Surrogate-model predictions

At the ML-HSE06 level, an extra O atom between lattice sites adjacent to a single Li atom replacing Zr in monoclinic ZrO2 (remark: shallow levels aren't counted) shows a transition level below conduction band (0/-1) of 3.86 eV.
According to ML-DFT-HSE06, a complex of Cu in an interstitial position and vanadium in an interstitial position in CuAu-type In0.5Ga0.5As (ordered alloy phase) (remark: shallow levels aren't counted) has a donor ionization energy (1+/0) of 0.04 eV.